Estimated by a model fitted to DFT

Formula  Functional  Remark  Result
TaIr3(110)/Hf(10-11) interface  ML-estimated r2SCAN+rVV10  -  separation work 6.1 J m⁻²
TiO(201)/LaSF(001) interface  ML-estimated r2SCAN+rVV10  this method failed a lab check: work of separation  separation work 1.5 J m⁻²
Ti2GaC(0001)/Cu3TaSe4(110) interface  ML-estimated r2SCAN+rVV10  this method failed a lab check: work of separation  separation work 2.5 J m⁻²
ZrNi3(10-10)/BeAl2O4(100) interface  ML-estimated r2SCAN+rVV10  this method failed a lab check: work of separation  separation work 3.3 J m⁻²
TiO2-terminated cubic perovskite-structured SrTiO3(001)–Li(110) interface  ML-estimated r2SCAN+rVV10  this method failed a lab check: a work of adhesion's change between two substrates  ideal work of separation (W_sep) 2 J m⁻²
GaAs(110)/CrN(100) interface  ML-estimated r2SCAN+rVV10  -  separation work 0.7 J m⁻²
LaZn(100)/Zr2Si(101) interface  ML-estimated r2SCAN+rVV10  -  separation work 2.8 J m⁻²
P63/mmc Hf(10-10) on I4/mmm TiGa3(001)  ML-estimated r2SCAN+rVV10  -  separation work 3.7 J m⁻²
Pd3Sn(111)/tetragonal HfO2(101) interface  ML-estimated r2SCAN+rVV10  this method failed a lab check: work of separation  separation work 0.9 J m⁻²
Rb2Se(111)/CaHI(001) interface  ML-estimated r2SCAN+rVV10  -  separation work 0.2 J m⁻²
PaAs(100)/SiC(110) (F-43m) interface  ML-estimated r2SCAN+rVV10  this method failed a lab check: work of separation  separation work 2 J m⁻²
BaHfN2(001)/InGaP2(100) [zincblende (110)] interface  ML-estimated r2SCAN+rVV10  -  separation work 0.6 J m⁻²
CuAl2-structured Ta2Si(112)–La(001) interface  ML-estimated r2SCAN+rVV10  this method has passed no lab check, and failed one on pairs that react  ideal work of separation (W_sep) 2.8 J m⁻²
Pm-3m YbIn(100) on Fm-3m NaCl(100)  ML-estimated r2SCAN+rVV10  this method failed a lab check: work of separation  separation work 0.6 J m⁻²
LaNi2(111)/cubic CdSe(111)A interface  ML-estimated r2SCAN+rVV10  this method failed a lab check: work of separation  separation work 1.8 J m⁻²
SrS(100)/BPO4(100) interface  ML-estimated r2SCAN+rVV10  -  separation work 0.4 J m⁻²
Na3As(0001)/SrGa2Te4(110) interface  ML-estimated r2SCAN+rVV10  -  separation work 0.6 J m⁻²
Cmcm TaB(111) on P-3m1 Ho2O2Se(01-11)  ML-estimated r2SCAN+rVV10  this method failed a lab check: work of separation  separation work 1.8 J m⁻²
Hf2Si(001)/RuSi(100) interface  ML-estimated r2SCAN+rVV10  this method failed a lab check: work of separation  separation work 5 J m⁻²
Ta3N5(001)/CsS(011) interface  ML-estimated r2SCAN+rVV10  -  separation work 0.8 J m⁻²
IrO2(101)/BaHBr(001) interface  ML-estimated r2SCAN+rVV10  this method failed a lab check: work of separation  separation work 1.1 J m⁻²
δ-NbN(100)/SnTe(100) interface  ML-estimated r2SCAN+rVV10  this method failed a lab check: work of separation  separation work 1.3 J m⁻²
ThOS(001)/SrMoO4(001) interface  ML-estimated r2SCAN+rVV10  -  separation work 1 J m⁻²
ScRh3(100)/MnIr(110) interface  ML-estimated r2SCAN+rVV10  -  separation work 4.9 J m⁻²
LaB6(111)/CdF2(111) interface  ML-estimated r2SCAN+rVV10  this method failed a lab check: work of separation  separation work 0.9 J m⁻²
Mg2PN3(100)/PtF4(100) interface  ML-estimated r2SCAN+rVV10  -  separation work 1.9 J m⁻²
W2B(101)/MnIr(112) interface  ML-estimated r2SCAN+rVV10  -  separation work 4.8 J m⁻²
TbMg(100)/TiGa3(112) interface  ML-estimated r2SCAN+rVV10  -  separation work 2.7 J m⁻²
Fm-3m TaC(100) on Pbca HfO2(001)  ML-estimated r2SCAN+rVV10  this method failed a lab check: work of separation  separation work 1.9 J m⁻²
RuB2(100)/fcc Co(100) interface  ML-estimated r2SCAN+rVV10  -  separation work 4 J m⁻²
P4/nmm BiOF(001) on Pm-3m SrMnO3(100)  ML-estimated r2SCAN+rVV10  -  separation work 1.7 J m⁻²
rock salt-structured HfN(110)–TiN(001) interface  ML-estimated r2SCAN+rVV10  this method has passed no lab check, and failed one on pairs that react  ideal work of separation (W_sep) 2.4 J m⁻²